Estimates for ideal, clean interfaces

When P3221 SiO2(10-11) on I4/mmm Li2CN2(101) is calculated with estimated r2SCAN+rVV10, the W$_{sep}$ is 2.04 J/m^2.
When the Ni$_3$S$_2$(10$\bar{1}$1) (R32)/Mg$_3$NF$_3$(100) (Pm$\bar{3}$m) interface is calculated with estimated r2SCAN+rVV10 (remark: this method failed a lab check: work of separation), the W$_{sep}$ is 1.43 J/m^2.
We ran estimated r2SCAN+rVV10 on the TaB$_2$(10$\bar{1}$1) (P6/mmm)/HfO$_2$(110) (Fm$\bar{3}$m) interface (remark: this method failed a lab check: work of separation) and found that its W$_{sep}$ is 1.62 J/m^2.
We ran estimated r2SCAN+rVV10 on the LaPt$_2$(111) (Fd$\bar{3}$m)/Na$_2$O(110) (Fm$\bar{3}$m) interface (remark: this method failed a lab check: work of separation) and found that its W$_{sep}$ is 1.56 J/m^2.
We ran estimated r2SCAN+rVV10 on the ZrRu(110) (Pm$\bar{3}$m)/TiO$_2$(101) (P4$_2$/mnm) interface (remark: this method failed a lab check: work of separation) and found that its W$_{sep}$ is 2.69 J/m^2.
We ran estimated r2SCAN+rVV10 on the CaMg$_2$Bi$_2$(10$\bar{1}$1) (P$\bar{3}$m1)/RbAgO(110) (I4/mmm) interface and found that its W$_{sep}$ is 0.61 J/m^2.
When the MoGe$_2$(001) (Pnma)/PtTe$_2$(0001) (P$\bar{3}$m1) interface is calculated with estimated r2SCAN+rVV10, the W$_{sep}$ is 1.4 J/m^2.
When Fm-3m PbS(110) on F-43m LuNiSb(110) is calculated with estimated r2SCAN+rVV10, the W$_{sep}$ is 2.13 J/m^2.
When the NbAs(001) (I4$_1$md)/SnSe$_2$(0001) (P$\bar{3}$m1) interface is calculated with estimated r2SCAN+rVV10 (remark: this method failed a lab check: work of separation), the W$_{sep}$ is 3.42 J/m^2.
We ran estimated r2SCAN+rVV10 on P63/mmc Os(10-11) on I4/mmm Hf3Te2(001) and found that its W$_{sep}$ is 1.55 J/m^2.
We ran estimated r2SCAN+rVV10 on the YB$_6$(111) (Pm$\bar{3}$m)/GeO$_2$(10$\bar{1}$0) (P3$_1$21) interface (remark: this method failed a lab check: work of separation) and found that its W$_{sep}$ is 2.51 J/m^2.
When the V$_2$C(110)–CoAl(110) interface is calculated with estimated r2SCAN+rVV10 (remark: this method has passed no lab check, and failed one on pairs that react), the W$_{sep}$ is 3.97 J/m^2.